Estimates for ideal, clean interfaces

formula; method; work of separation [J m⁻²]
antifluorite Be2C(111) with an orthorhombic Ge2ON2(010) overlayer; ML-r²SCAN+rVV10; 2.3